Learned estimates of DFT results for materials that may not exist (not simulated directly)

When PdNa2Sb2 (Cmcm, no. 63) is calculated with ML-r²SCAN, the κ_L (avg., isotopically pure, 300 K, r2SCAN-BTE) is 0.74 W/(m K).